| Compound | Symmetry | Method | Static dielectric constant ε0 |
|---|---|---|---|
| monoclinic Ca6Co3FeO12 (calcium cobalt iron oxide) | C2, No. 5 | ML-r2SCAN+U and HSE06 | 16.5 |
| trigonal BiO6PtSb | P-31c, No. 163 | ML-DFT-r2SCAN | 20.9 |
| tetragonal CdMn4O5 (cadmium manganese oxide) | I-4, No. 82 | ML-r2SCAN+U, with HSE06's ε∞ | 9.4 |
| ZnMoO4 | P2/c | ML-r2SCAN+U, with HSE06's ε∞ | 19.3 |
| KNaP3 | Fmmm | ML-DFT-r2SCAN | 9.6 |
| tetragonal Ca4MnTe5 (calcium manganese telluride) | I-4, No. 82 | ML-r2SCAN+rVV10, with HSE06's ε∞ | 6.41 |
| monoclinic Al4GeO8 | C2/m, No. 12 | ML-DFT-HSE06 | 8.2 |
| orthorhombic ISSb | Pnma, No. 62 | ML-r2SCAN and r2SCAN+rVV10 | 65.2 |
| monoclinic CaV2S6 (calcium vanadium sulfide) | P21/c, No. 14 | ML-DFT-r2SCAN | 23.7 |
| triclinic CuH12N2O6Sn | P-1, No. 2 | ML-r2SCAN+rVV10 and HSE06 | 5.68 |
| triclinic In4O9P2 | P-1, No. 2 | ML-r2SCAN and HSE06 | 12.7 |
| cubic GeHf3O8 | P-43m, No. 215 | ML-DFT-r2SCAN | 18.8 |
| triclinic CLa2O7Si | P-1, No. 2 | ML-DFT-r2SCAN | 13.5 |
| triclinic BaGa2SnTe6 (barium gallium tin telluride) | P1, No. 1 | ML-r2SCANh | 14.8 |
| triclinic C2Ga4SSe | P-1, No. 2 | ML-DFT-r2SCAN | 12.1 |
| orthorhombic Ag2SSiTe2 | Cmc21, No. 36 | ML-HSEsol | 10.8 |